Estimated by a model fitted to DFT

[ML-predicted r²SCAN+rVV10] hexagonal MoN(11-20) on wurtzite-derived Zn2PN3(100) (remark: this method failed a lab check: work of separation): work of interfacial separation = 2.2 J/m2
[ML-predicted r²SCAN+rVV10] P42/mbc SeO2(100) on I-42d SiO2(101): work of interfacial separation = 0.9 J/m2
[ML-predicted r²SCAN+rVV10] tetragonal Mo2B(211) on tetragonal CuMnAs(001): work of interfacial separation = 3.8 J/m2
[ML-predicted r²SCAN+rVV10] I4/mmm NbGa3(001) on Fd-3m NdPt2(110): work of interfacial separation = 3.1 J/m2
[ML-predicted r²SCAN+rVV10] perovskite Ti3AlN(110) on rhombohedral KDyS2(10-14) (remark: this method failed a lab check: work of separation): work of interfacial separation = 1.8 J/m2
[ML-predicted r²SCAN+rVV10] CsCl-type TiTc(110) on trigonal CaSb2O6(10-11) (remark: this method failed a lab check: work of separation): work of interfacial separation = 3.1 J/m2
[ML-predicted r²SCAN+rVV10] tetragonal ZrAl3(001) on cubic Fe(110): work of interfacial separation = 3.9 J/m2
[ML-predicted r²SCAN+rVV10] hexagonal Ta5N6(0001) on cubic YB6(111): work of interfacial separation = 2.2 J/m2
[ML-predicted r²SCAN+rVV10] tetragonal Mo2N(001) on orthorhombic Y3Ge5(010): work of interfacial separation = 2.2 J/m2
[ML-predicted r²SCAN+rVV10] Ag(111)/Mg-terminated MgB2(0001) stack (remark: this method has passed no lab check, and failed one on pairs that react): work of separation (WoS) = 2.3 J/m2
[ML-predicted r²SCAN+rVV10] cubic Ba3SnO(100) on hexagonal Pd2Ge(10-10): work of interfacial separation = 1.9 J/m2
[ML-predicted r²SCAN+rVV10] Fm-3m Ni(110) on P6/mmm SrAg5(11-21): work of interfacial separation = 2.5 J/m2
[ML-predicted r²SCAN+rVV10] cubic Nb3Sn(100) on cubic LuPd(100): work of interfacial separation = 3.2 J/m2
[ML-predicted r²SCAN+rVV10] hexagonal YCu5(10-10) on orthorhombic Sr2Ge(010) (remark: this method failed a lab check: work of separation): work of interfacial separation = 1.8 J/m2
[ML-predicted r²SCAN+rVV10] hexagonal PdTe(10-10) on monoclinic MgV2O6(001) (remark: this method failed a lab check: work of separation): work of interfacial separation = 0.3 J/m2
[ML-predicted r²SCAN+rVV10] cubic PbS(111) on zircon-type CaCrO4(100): work of interfacial separation = 0.3 J/m2
[ML-predicted r²SCAN+rVV10] hexagonal NbB2(10-11) on TiO2(110) (P4_2/mnm) (remark: this method failed a lab check: work of separation): work of interfacial separation = 1 J/m2
[ML-predicted r²SCAN+rVV10] tetragonal NbP(103) on rhombohedral KErTe2(0001) (remark: this method failed a lab check: work of separation): work of interfacial separation = 0.3 J/m2
[ML-predicted r²SCAN+rVV10] orthorhombic Mg2SiO4(100) on orthorhombic Ca2Si(100): work of interfacial separation = 1.4 J/m2
[ML-predicted r²SCAN+rVV10] tetragonal Zr3Te(110) on L12 NbRh3(100): work of interfacial separation = 5.2 J/m2
[ML-predicted r²SCAN+rVV10] cubic AlAs(110) on hexagonal YSF(10-10): work of interfacial separation = 0.9 J/m2
[ML-predicted r²SCAN+rVV10] Pa-3 CuS2(110) on Fm-3m Pt(100): work of interfacial separation = 2.5 J/m2
[ML-predicted r²SCAN+rVV10] tetragonal BaAu2O4(112) on monoclinic ZrSe3(001): work of interfacial separation = 1.2 J/m2
[ML-predicted r²SCAN+rVV10] fcc Cu(100) on tetragonal K2HgO2(110) (remark: this method failed a lab check: work of separation): work of interfacial separation = 0.9 J/m2
[ML-predicted r²SCAN+rVV10] PbFCl-type NdSF(001) on tetragonal Cu2ZnSnSe4(001): work of interfacial separation = 0.9 J/m2
[ML-predicted r²SCAN+rVV10] Al(001)/W2B(101) stack (remark: this method has passed no lab check, and failed one on pairs that react): work of separation (WoS) = 4.2 J/m2
[ML-predicted r²SCAN+rVV10] body-centered cubic V(110) on orthorhombic PtGe2(101): work of interfacial separation = 3.8 J/m2
[ML-predicted r²SCAN+rVV10] delafossite PtCoO2(0001) on TiO2(100) (P4_2/mnm) (remark: this method failed a lab check: work of separation): work of interfacial separation = 2.1 J/m2
[ML-predicted r²SCAN+rVV10] tetragonal TiAl(110) on cubic ScPd3(100): work of interfacial separation = 4.8 J/m2
[ML-predicted r²SCAN+rVV10] Cmcm TlI(010) on Pna21 MgGeN2(100): work of interfacial separation = 0.8 J/m2
[ML-predicted r²SCAN+rVV10] Fm-3m LiF(100) on Fm-3m Rb2TeCl6(100): work of interfacial separation = 0.1 J/m2
[ML-predicted r²SCAN+rVV10] face-centered cubic Ni(111) on cubic RhSi(110): work of interfacial separation = 3.8 J/m2